Machine-learning estimates, not calculations

surrogate HSE06 predicts that the nearest-neighbour configuration of the H_i defect and a single Ti atom replacing Hf in monoclinic HfO2 has a binding energy of the pair in charge state -3 of -0.36 eV.